Output of a DFT surrogate for possibly hypothetical materials:

tin (Sn) in I4₁/amd, isolated Ga solute atom by ML-r2SCAN => heat of solution from its element 0.3 eV
monoclinic barium magnesium disilicate, O-site N (N_O) by ML-HSE06 (remark: further charges may be stable) => transition level above valence band (0/-1) 2.3 eV